Crystal	Space group	Case	Method	Remark	Result
a-Si₂₆.₇Al₁₃.₇O₃₁N₂₈.₆	-	-	ML-r2SCAN+rVV10	a learned potential made the glass	formation energy -2.05 eV/atom
NaTaO₃–KNbO₃ heterointerface, coherently strained to (001)-oriented PrScO₃	-	-	an ML model of a dielectric-dependent hybrid with spin–orbit coupling	this method failed a lab check	electron barrier from the first layer into the second -0.95 eV
amorphous Ti71Sc29 oxide	-	-	ML-r2SCAN with HSE06's shift	a learned potential made the glass; this method failed a lab check	estimated Tauc gap 4.15 eV
Ga₁₁O₁₅N	#1	-	ML-DFT-r2SCAN	-	static permittivity 11.7
Sb₆PuO₁₂	#148	-	ML-r2SCAN+rVV10	without LO-TO splitting	top optical phonon 781 cm⁻¹
InAlGa₂O₆	#146	-	ML-DFT-HSE06	-	estimated band gap 4.36 eV
HgCdS (Hg content 43.75%)–CdMgS (Cd content 75%) heterointerface, coherently strained to (001)-oriented InP	-	-	ML-HSE06 with spin–orbit coupling	this method failed a lab check	hole barrier from the first layer into the second 0.44 eV
Dy₂BeGeO₆	#14	-	ML-DFT-HSE06	4f levels left out	estimated band gap 6.67 eV
LiC(011) (Immm)/Si₂N₂O(110) (Cmc2₁) interface	-	-	ML-r2SCAN+rVV10	this method failed a lab check	work of separation 1.64 J/m²
In3TaCr4N8	Pm	(120) surface	ML-DFT-r2SCAN	-	surface energy 1.13 J/m²
a-GaSbTe (atomic ratio Ga:Sb:Te = 10:27:63)	-	-	an ML model of a learned potential	-	density 5.82 g/cm³
2L-InOF	-	-	ML-r2SCAN+rVV10	this method failed a lab check	work of separation 0.380 J/m²
LaZnO₃	#167	-	ML-DFT-HSE06	-	estimated band gap 0.00 eV
GaVO4	Cmcm	(112) surface	ML-DFT-r2SCAN	-	adsorption energy of CH3 by r2SCAN 0.72 eV
PdH₂Se₄O₁₄	#14	(001) surface plane, from the bulk band edges	ML-DFT-HSE06	-	ionization potential 8.75 eV
PrVO₄	#141	-	ML-r2SCAN, quasi-harmonic to first order	-	mean linear thermal expansion at 300 K by r2SCAN 3.3 10⁻⁶/K
Pnma Cs2S(101) on Fddd Sc2S3(001)	-	-	ML-r2SCAN+rVV10 with HSE06 band edges	-	valence offset (film less substrate) 0.46 eV
Pd	Fm-3m	dilute Sb solute	ML-DFT-r2SCAN	-	heat of solution from its element -1.73 eV
CaO(100) (Fm3̄m) on top of CsS(011) (Immm)	-	-	ML-r2SCAN+rVV10 with HSE06 band edges	-	valence offset (film less substrate) -1.01 eV
Ta₄C₂PbSb	#187	-	ML-DFT-r2SCAN	-	plasma frequency 4.95 eV
InSbS₄	#10	-	ML-r2SCAN+rVV10	-	static permittivity 15.0
TiSn2O4	P42/mbc	F on O's site	ML-r2SCAN with HSE06 band edges	further charges may be stable	transition level above valence band (+1/0) 1.41 eV
a-Si₂₃.₈La₇.₁Ta₃.₁O₆₆	-	-	ML-DFT-HSE06	a learned potential made the glass	estimated gap with tail states 5.59 eV
amorphous Si₀.₇Nb₀.₃O₁.₃₁N₀.₅₆/4H-SiC heterojunction	-	-	ML-r2SCAN with hybrid band edges	a learned potential made the glass; this method failed a lab check	electron barrier 0.63 eV